Properties predicted by machine learning (not simulated directly):

We ran ML-r2SCAN+rVV10 on SbSe8Cl3 in No. 2 and found that its mean electron effective mass is 1.02 m_e.

We ran ML-DFT-r2SCAN on the Sc_Pd–Pd_Sc double antisite in CaSc2Pd9 in No. 123 (charge: 0) and found that its energy to exchange two nearby atoms is 1.27 eV.

When the Zn_Gd defect in Gd5O7(OH) in No. 186 is calculated with an ML model of the study of a defect (r2SCAN, against HSE06's band edges, with one trapped carrier's self-interaction removed) (remark: further charges may be stable), the defect's formation energy in mid-gap, under the growth that favours it is 0.59 eV.

When cubic C(100) covered by CsF(100), lattice match 3 is calculated with ML-r2SCAN+rVV10 (remark: this method failed a lab check), the work of separation is 0.29 J/m².

We ran ML-r2SCAN+rVV10 on Ni2TeS in C2/c and found that its bulk modulus is 68 GPa.

When RbAgGa2Cl8 in No. 147 is calculated with ML-r2SCAN and r2SCAN+rVV10, the static dielectric constant is 6.23.

We ran ML-r2SCAN+rVV10 on K2InAg4AuSe5 in No. 3 (at T = 300 K) and found that its isotopically pure lattice thermal conductivity is 0.35 W/(m K).

When a (101)-oriented Cs2AlHF4 surface in No. 62 (from the bulk band edges) is calculated with ML-DFT-r2SCAN, the ionization energy is 5.44 eV.

When a-S0.29As0.28Se0.22Si0.11Ga0.1 is calculated with an ML model of a learned potential, the density is 3.42 g/cm³.

We ran ML-DFT-r2SCAN on WPt3Zn2 in No. 123 and found that its plasma frequency is 5.84 eV.

When Y on K's site in KAsF6 in R-3m (in the growth that favours it most) is calculated with ML-r2SCAN with HSE06 band edges (remark: further charges may be stable), the formation energy with Fermi level in mid gap is 1.14 eV.

When a-Ta0.49W0.37Ti0.14O2.61 is calculated with ML-r2SCAN+rVV10 (remark: a learned potential made the glass), the formation energy is -2.73 eV/atom.

We ran ML-DFT-HSE06 on a (001)-oriented Tl2InPaF8 surface in No. 119 (from the bulk band edges) and found that its ionization energy is 6.13 eV.

When Sr2Cu2CoO2Se2 in I4/mmm is calculated with ML-r2SCAN and PBEsol+U, the static dielectric constant is 17.9.

We ran ML-DFT-r2SCAN on a (112)-oriented Ba3Hf2Se7 surface in No. 139 (from the bulk band edges) and found that its ionization energy is 5.00 eV.

When HfGa3 on Si(110) is calculated with ML-DFT-r2SCAN, the interface energy is 0.98 J/m².

We ran ML-DFT-r2SCAN on a (100)-oriented Dy3Cu4Ru8O22 surface in No. 88 and found that its work function is 4.53 eV.

When bilayer ThTeS is calculated with ML-r2SCAN+rVV10 (remark: this method failed a lab check), the work of separation is 0.308 J/m².

When the a-SiO2/a-HfO2 interface with Bi–Pm oxide interlayer (cation ratio 50:50) is calculated with ML-DFT-r2SCAN (remark: a learned potential made the glass; this method failed a lab check; the HfO2 is largely crystalline), the threshold shift is -0.656 V.

When CdTiIO6 in Pm is calculated with ML-DFT-r2SCAN, the hole mass is 4.3 m_e.

When C16H4N2S2F6 in No. 2 is calculated with ML-DFT-HSE06, the estimated band gap is 2.84 eV.

When SnWO4 in No. 52 is calculated with ML-DFT-r2SCAN (remark: without LO-TO splitting), the highest zone-center phonon frequency is 960 cm-1.

We ran ML-r2SCAN+rVV10 on MnV2Sn in No. 113 and found that its formation energy is -0.10 eV/atom.

We ran ML-RPBE on a (100)-oriented Tm2Mo surface in No. 139 and found that its adsorption energy of OH by RPBE is -2.14 eV.